Values estimated by a neural network for possibly hypothetical materials (not first-principles results).

[ML-HSE06+SOC] Ga0.5Al0.5As/In0.6875Al0.3125As on InP(001) (remark: this method failed a lab check): hole barrier from the first layer into the second = 0.01 eV
[ML-r2SCAN on a learned potential's paths] Fe3Ru (Fm-3m), Fe diffusion via vacancies, path: the easiest: migration barrier = 0.77 eV
[ML-r2SCAN+rVV10] fcc Au(100) grown on rhombohedral YOF(0001) (remark: this method failed a lab check): work of separation = 0.46 J/m²
[ML-DFT-r2SCAN] Pd2TiCu (Fm-3m), (100) surface: work function = 4.44 eV
[ML-DFT-r2SCAN] PbHf7Zr8O32 (I-42m): electronic permittivity = 5.10
[ML-DFT-r2SCAN] BaIn2SnGeP2 (Cc): electronic permittivity = 14.6
[ML-r2SCAN+rVV10] Ca5Y2O8 (Cmcm), (221)-oriented surface: ionization energy = 4.30 eV
[ML-r2SCAN+rVV10] C10H8CuN10 (P21/c): formation energy = 0.15 eV/atom
[ML-r2SCAN with HSE06's shift] 61.3Ta2O5–25.8SiO2–12.9ZrO2 glass (mol%) (remark: a learned potential made the glass; this method failed a lab check): estimated Tauc gap = 4.79 eV
[ML-r2SCAN+U] MgNi2TeO6 (P21/c) (remark: without LO-TO splitting): highest zone-center phonon frequency = 737 cm-1
[ML-DFT-r2SCAN] Dy2PdGeO6 (Imma), (110) surface (remark: 4f levels left out): ionization energy = 4.95 eV
[ML-r2SCAN+rVV10] Ba0.74Y0.22Ti0.04O0.636N0.343 glass (remark: a learned potential made the glass): density = 5.21 g/cm³